Rough figures, taken from calculations and perturbed at random.

As for a pair made of a zinc vacancy and lithium at the zinc position in IGZO (InGaZnO4) (P2/m, ordered arrangement of the alloy atoms) (remark: the host may rearrange around Li_Zn–v_Zn(0)), the metastable (0/-1) thermodynamic transition level above the valence band edge with approximate HSE06 comes out at 1.78 eV.
Approximate r2SCAN | a pair made of scandium at the titanium position and magnesium at the titanium position in tetragonal STO (I4/mcm) (remark: sensitive to the host's soft mode; the perfect host can distort, which the reference lacks; Mg_Ti–Sc_Ti(-1) has rearranged away from the named sites; the host may rearrange around Mg_Ti–Sc_Ti(-1)) | metastable (-1/-2) thermodynamic transition level above the valence band edge | about 0.02 eV
In the approximate HSE06 description of a pair made of a hydrogen interstitial defect and silicon at the aluminum position in α-aluminum oxide (R-3c), the metastable (+2/+1) thermodynamic transition level above the valence band edge is 5.5 eV.
Estimated metastable (+4/+3) thermodynamic transition level above the valence band edge for a pair made of nitrogen at the oxygen position and fluorine at the oxygen position in rutile germania (P4_2/mnm) (remark: F_O–N_O(+4) may not be converged) (approximate HSE06): about 0.1 eV.
Approximate HSE06 puts the metastable (-2/-3) thermodynamic transition level above the valence band edge for Zn on In's site next to a vacancy of In in bixbyite In2O3 (Ia-3) at about 2.24 eV.
Here the metastable (+2/+1) thermodynamic transition level above the valence band edge for B on Si's site next to Mg on Si's site in α-quartz SiO2 (P3221) (remark: the host may rearrange around B_Si–Mg_Si(+2)) is given by approximate r2SCAN as -0.08 eV.
Method: approximate r2SCAN; property: metastable (+1/0) thermodynamic transition level above the valence band edge; structure: a pair made of an oxygen vacancy and silicon at the zirconium position in monoclinic zirconium dioxide (P2_1/c); value: 2.9 eV.
This section concerns a pair made of arsenic at the tellurium position and arsenic at the tellurium position in zinc-blende cadmium telluride (remark: the host may rearrange around As_Te–As_Te(0); a lower state of As_Te–As_Te(-1) may be missing), whose metastable (0/-1) thermodynamic transition level above the valence band edge in approximate r2SCAN is about 0.22 eV.
The predicted metastable (-3/-4) thermodynamic transition level above the valence band edge for Si vacancy in HfSiO4 (I41/amd) (remark: v_Si(-4) may not be converged; v_Si can rearrange into a lower defect), using approximate HSE06, is 3.24 eV.
Method: approximate HSE06; property: metastable (0/-1) thermodynamic transition level above the valence band edge; structure: Ta on Sn's site next to a vacancy of Sn in rutile SnO2 (P42/mnm) (remark: the host may rearrange around Ta_Sn–v_Sn(0); Ta_Sn–v_Sn can rearrange into a lower defect); value: about 2.54 eV.
For a pair made of interstitial oxygen and titanium at the hafnium position in hafnia (HfO2) (Pca2_1), the metastable (0/-1) thermodynamic transition level above the valence band edge at the approximate HSE06 level of theory is 3.48 eV.
Here the metastable (+3/+2) thermodynamic transition level above the valence band edge for a pair made of phosphorus at the carbon position and oxygen at the carbon position in 4H-silicon carbide is given by approximate HSE06 as about 1.3 eV.
